Estimates for ideal, clean interfaces

Task: estimate the ML-estimated r2SCAN+rVV10 result for cubic RuAl(110)/TaN(11-20) [P-62m].
Answer: work of separation 3.29 J/m²

Task: estimate the ML-estimated r2SCAN+rVV10 result for Im-3m Nb(100) on P4/nbm BaAl2Te4(100) (remark: this method failed a lab check: work of separation).
Answer: work of separation 1.91 J/m²